| Formula | Symmetry | Case | Method | Remark | Result |
|---|---|---|---|---|---|
| Ba2CaAu4Ga3 | P-4m2, no. 115 | - | ML-r²SCAN | - | formation energy per atom -0.7 eV atom⁻¹ |
| AcLuUO6 | P-31c | - | ML-r²SCAN | - | effective mass of holes 2.4 m₀ |
| Si1−xGex (x = 0.9375)/InxGa1−xP (x = 0.625) heterojunction, pseudomorphic on Si0.75Ge0.25(001) | - | - | ML-HSE06 + SOC | this method failed a lab check | conduction band offset (second layer relative to the first layer) 0.0 eV |
| GaAl2Sb3 (101) surface | Cc, no. 9 | - | ML-r²SCAN | - | surface energy per unit area 0.6 J m-2 |
| Sr2Ca4Y14O27 | Cm, no. 8 | absolute temperature 300 K | ML-r²SCAN | - | kL (no isotope scattering) 6 W/(m K) |
| Ca4Mg9As2Pt3 | C2/m | - | ML-r²SCAN | - | K0 53 GPa |
| Cr24Sb7N14 | Fm-3m, no. 225 | - | ML-r²SCAN | - | intrinsic resistivity at 300 K 118 micro-ohm cm |
| Na2CaPuF8 | I-4m2 | - | ML-HSE06 | - | high-frequency dielectric constant 2.2 |